Rough figures, taken from calculations and perturbed at random.

The E$_{seg}$ (from bulk Si) obtained with approximate HSE06 for an interfacial Tl_Ge or Tl_Si defect in the Si$_{0.5}$Ge$_{0.5}$/Si(001) heterostructure (1.69×10¹⁴ per cm²) (remark: the alloy is an ordered stand-in) is about -0.2 eV.
Note on the Si$_{0.5}$Ge$_{0.5}$/amorphous Ti$_{0.33}$(Si,Ge)0.67 interface (sample 2) with Ga in place of Si at site 1 of layer 2 (neighboring atoms: 2 Ge and 2 Si): E$_{seg}$ relative to the bulk with approximate r2SCAN (VASP, relaxed, force limit: 0.01) is 0.0 eV.
For a nearest-neighbor P$_{Ge}$–P$_{Ge}$ pair in zinc-blende SiGe (an ordered alloy) (remark: P_Ge–P_Ge can rearrange into a lower defect), the complex binding energy (p-type limit, E$_F$ = E$_v$, > 0 is attractive) at the approximate HSE06 level of theory is -0.10 eV.
For a system consisting of a nearest-neighbor V$_{Al}$–C$_{As}$ pair in aluminum arsenide (AlAs) (remark: C_As–v_Al(0) can rearrange into a lower defect; C_As–v_Al can rearrange into a lower defect), the approximate r²SCAN acceptor ionization energy (0/-1) is about 0.21 eV.
Note on 1L-PtSe$_2$/1L-SnSb$_2$Te$_4$ (remark: this method failed a lab check: barrier for holes): VBO (bottom layer relative to the top layer) with approximate r2SCAN+rVV10 with HSE06 band edges is about 0.8 eV.
Evaluating the CBO (film relative to the substrate) for orthorhombic Ba$_5$Sb$_4$(100)/tetragonal MgF$_2$(100) with approximate r2SCAN+rVV10 with HSE06 band edges gives about -2.59 eV.
The complex binding energy (neutral defects, > 0 is attractive) for a nearest-neighbor V$_{S}$–Ta$_{Mo}$ pair in 2H-molybdenum disulfide (No. 194), according to approximate HSE06, is -0.28 eV.
Entry for a vacancy of O next to a vacancy of Zr in HfZrO4 (Pc, an ordered alloy): approximate PBE0 metastable E(-4/-5) - E$_{VBM}$ = 5.9 eV.
The approximate r2SCAN+rVV10 result for the ideal work of separation of zircon-type CaCrO$_4$(101) on top of cubic NaBr(100) is 0.51 J m⁻².
The table lists the approximate HSE06 complex binding energy ((Na$_{Ca}$–O$_{F}$)[+2] formed from Na$_{Ca}$[0] + O$_{F}$[+2], > 0 is attractive) for a nearest-neighbor O$_{F}$–Na$_{Ca}$ pair in cubic calcium fluoride (CaF$_2$) (No. 225) (remark: the host may rearrange around O_F(+2)) as 1.11 eV.
Using approximate r²SCAN, we find that the migration barrier for 3D diffusion for V$_{Ti}$-mediated Ni$_{Ti}$ diffusion in titanium nitride (TiN) is 2.12 eV.
Result for wide sample 10 of the Si$_{0.5}$Ge$_{0.5}$/amorphous Ti$_{0.50}$(Si,Ge)0.50 interface with P in place of Si at site 1 of layer 3 (surrounded by 1 Ge and 3 Si), approximate r2SCAN (VASP, unrelaxed, k points: 3) level, electron Schottky barrier shift Δφ$_{Bn}$: about -0.19 eV.
For the E(0/-2) - E$_{VBM}$ of a nearest-neighbor Si$_{Al}$–Hf$_{Al}$ pair in α-alumina (No. 167), approximate PBE0 yields 7.5 eV.
Estimated E$_{seg}$ (from bulk Si) for an interfacial Be_Ge or Be_Si defect in the Si$_{0.75}$Ge$_{0.25}$/Si(110) heterostructure (1.19×10¹⁴ per cm²) (remark: the alloy is an ordered stand-in) (approximate HSE06): -0.30 eV.
As for the GaAs/Mg$_{0.6875}$Zn$_{0.3125}$S heterojunction, (110) orientation, at the in-plane lattice constant of GaAs, the VBO (first layer relative to the second layer) with approximate HSE06 + spin-orbit coupling comes out at about 2.19 eV.
When Ti with Be in solid solution (500 K) is treated with approximate r²SCAN, the Gibbs energy of GB segregation is about -0.24 eV.
Turning to a nearest-neighbor V$_{O}$–P$_{Si}$ pair in tetragonal hafnium silicate (HfSiO$_4$) (No. 141), the approximate HSE06 complex binding energy (neutral defects, > 0 is attractive) amounts to 1.9 eV.
